# Properties predicted by machine learning for real and hypothetical materials (not first-principles results)

With ML-r2SCAN+U+rVV10, we obtain for Mn2V2GeH12F4 (P-1) a bulk modulus of 37.7 GPa.

Calculations on F9H6N6 (P-1) with ML-r2SCAN+rVV10 yield a bulk modulus of 15.1 GPa.

With ML-r2SCAN, we obtain for HfCoPt6 (Fm-3m) a bulk modulus of 246 GPa.

With ML-r2SCAN+rVV10, we obtain for Sc2ZrS4 (C2/m) a bulk modulus of 79 GPa.

With ML-r2SCAN, we obtain for Zr26Ni27Sn26Sb (F-43m) a bulk modulus of 129 GPa.

Calculations on Li3CrB3 (Cmcm) with ML-r2SCAN yield a bulk modulus of 64 GPa.

With ML-r2SCAN, we obtain for BeGa4S7 (Imm2) a bulk modulus of 46.3 GPa.

With ML-r2SCAN, we obtain for CaNi3Al2 (P6/mmm) a bulk modulus of 116 GPa.

With ML-r2SCAN+rVV10, we obtain for Te2SO9 (P-3c1) a bulk modulus of 134 GPa.

With ML-r2SCAN, we obtain for LaGeI (P-3m1) a bulk modulus of 19.3 GPa.

With ML-r2SCAN+D4, we obtain for Nb5Se2 (I4/mmm) a bulk modulus of 82 GPa.

With ML-r2SCAN, we obtain for Sr5Ca3Zn2Sn4Rh7 (R-3m) a bulk modulus of 61 GPa.